Source of all values: a machine-learned model estimating the named method's output, not calculations or measurements. Some random noise has been added.

For the dopant segregation energy for one C atom in place of a host Ge atom at the Mo3Ge (A15)/Ge(111) interface (remark: an idealized interface), the estimated r2SCAN value is -1.8 eV.
Note on an interface between ScP and Si(001) containing an extra Cl atom between lattice sites (remark: an idealized interface): interface segregation energy with estimated r2SCAN is about -4.41 eV.
For Cu at an interstitial site at the interface of HfGe on Si(110) (remark: an idealized interface), the segregation energy expected from estimated r2SCAN is about -1.7 eV.
Going by estimated r2SCAN, the dopant segregation energy (positive if the dopant prefers the semiconductor interior to every interface site) for the Zr_i defect at the Si(001) face beneath a layer of W (bcc) (remark: an idealized interface) should be -2.39 eV.
What does estimated r2SCAN give for the interfacial segregation energy (energy at the preferred interface site, taking the semiconductor interior as zero) of the Si-on-Ge substitution sitting between the Na (bcc) film and the Ge(110) surface (remark: an idealized interface)? 0.17 eV.
Note that the estimated r2SCAN interfacial dopant segregation energy for interstitial Nb at the boundary between Si(110) and a film of Sr (remark: an idealized interface) is -1.4 eV.
The table lists the estimated r2SCAN segregation energy (negative when the best interface site is more stable than a site inside the semiconductor) for B at an interstitial site where Ti2Cu3 (relaxed from COD 1525232) meets Si(001) (remark: an idealized interface) as -4.5 eV.
